ML-r2SCAN gives Ag2AuGaPo4 [I-42m] an estimated Eg of 0.00 eV. ML-r2SCAN gives the magnesium beryllium aluminum phosphide MgBe2AlP3 [P63mc] an estimated Eg of 1.15 eV. ML-r2SCAN+rVV10 gives C16H12BrNO5Mo [P-1] an estimated Eg of 2.32 eV. ML-r2SCAN+rVV10 gives the dysprosium tungsten oxide Dy6WO12 [R-3] (remark: 4f levels left out) an estimated Eg of 3.39 eV. ML-r2SCAN gives CaAl4Sn2Se7S2 [P21/m] an estimated Eg of 2.26 eV. ML-r2SCAN gives Sr4Ir3Ge [Pmm2] an estimated Eg of 0.00 eV. ML-r2SCAN+rVV10 predicts that Nb7Re7H8C10O47 [Cmce] has an estimated Eg of 0.85 eV. ML-r2SCAN gives the aluminum iridium oxide Al19Ir7O36 [P2] an estimated Eg of 1.29 eV. ML-r2SCAN predicts that Ti2InCu16Sn3 [P4/mmm] has an estimated Eg of 0.00 eV. ML-r2SCAN gives the Ta-Rh-Co compound Ta2RhCo5 [P4/mmm] an estimated Eg of 0.00 eV. ML-r2SCAN+U predicts that BaCo4Sb2O12 [I4/m] has an estimated Eg of 2.52 eV. ML-r2SCAN predicts that the Ba-Ag-Ga compound BaAgGa [P213] has an estimated Eg of 0.00 eV.